Values estimated by a neural network (not calculations):

Crystal; Space group; System; Functional; Remark; Result
Rb3AuCl6; Immm; -; ML-r²SCAN+rVV10; -; electron effective mass 2.13 m_e
Rb2Al2Sb2S7; P-3m1; at 300 K; ML-r²SCAN; -; κ_lat without phonon-isotope scattering 0.95 W/mK
Ba2Ag2US5; C2/m; S vacancy; ML-r²SCAN+rVV10 with HSE06 band edges; further charges may be stable; ε(0/−1) − Ev 1.62 eV
intermetallic ThMgIn₂; P4/mmm; -; ML-r²SCAN; -; free-carrier plasma frequency 4.94 eV